Approximate values from a learned model for real and hypothetical materials (not first-principles results):

We ran ML-r2SCAN on rhombohedral Sn4Au2Ni (01-18) (R-3m, No. 166) and found that its workfunction is 4.42 eV.
When orthorhombic MgSc3C4 (Immm, No. 71) is calculated with ML-r2SCAN (remark: without LO-TO splitting), the top zone-centre optical mode is 1182 cm-1.
When 1L-Sb2Te3 contacted by CuZn(110) is calculated with ML-r²SCAN+rVV10, the work of adhesion W_adh for rigid separation is 0.82 J m-2.
When orthorhombic BeMgS2 (Pna2_1, No. 33) is calculated with ML-r²SCANh, the ε(0) is 7.0.
When amorphous Mg0.8Ni0.2 is calculated with ML-r2SCAN (remark: a learned potential made the glass), the ρ is 2.74 g cm⁻³.
We ran ML-r²SCAN+rVV10 on tetragonal AgK4Br5 (I4, No. 79) and found that its ΔEf is -1.65 eV per atom.
We ran ML-r²SCAN+rVV10 on 1L-WSSe (S side down) contacted by AuIn2(111) and found that its work of adhesion W_adh for rigid separation is 0.42 J m-2.
When BL LaSbS4 is calculated with ML-r²SCAN+rVV10 (remark: this method failed a lab check), the work of adhesion (Wad) is 0.325 J m-2.